Estimates, from a fitted model

# ML-estimated elastic modulus E [GPa]; ML-estimated room-temperature thermal conductivity [W m⁻¹ K⁻¹]; ML-estimated formation enthalpy [eV/atom]; ML-estimated volume modulus [GPa]; ML-estimated highest phonon frequency [THz]
orthorhombic RhSr [Cmcm] = 55 26.5 -0.23 52 6.97
hexagonal AlDy₄C₃ [P6₃/mmc] = 147 8.6 -0.58 99 17.7
Ba0.92Ni4As0.7Sn11.3 = 98 16.4 -0.30 79 6.33
SnTeS₄ = 42.9 1.36 -0.25 27.6 11.4
HfSiS4 = 68 2.72 -1.30 49.8 17.4
Ga5S7 [C2/m] = 65 3.46 -1.04 48.2 12.3
Au₃Sn = 60 40.6 -0.10 116 4.08
Sm₂Si₄O₁₁ = 126 2.41 -3.42 97 33.3
Sr4Yb2Ge4O15 = 122 3.24 -2.91 100 25.6
Al₀.₉₅Rh₀.₀₅ = 120 59 -0.17 87 10.6
Sr8Zn7 [P213] = 29.2 21.0 -0.17 25.8 4.45
Pd₆Si₅ = 164 17.0 -0.57 166 12.0
Hf0.08Ti0.92 = 119 16.2 -0.03 104 7.12
hexagonal AgNdGe [P6̄2m] = 123 1.88 -0.69 85 5.94
MoSrN₂ = 266 12.6 -0.89 179 23.4
Co₀.₉₅Zn₀.₀₅N₀.₉₇ = 157 26.0 0.04 204 19.5
N₄TaTi₃ = 450 45.6 -1.68 305 17.8
Hf0.12Ti0.88 = 119 17.2 -0.04 104 6.83
PtSeF = 60 5.3 -0.79 52 10.5
Y₆TeO₁₂ = 205 3.37 -3.48 162 21.5
C6CuH10O3 = 19.6 2.33 -0.32 13.8 96.6
Nb₀.₅Co₂.₅ = 227 24.4 -0.11 204 9.38
Y₀.₉₉Ca₀.₀₁CrO₃ = 260 4.51 -3.21 201 21.0
Fe₅Ge = 174 19.8 -0.07 145 8.92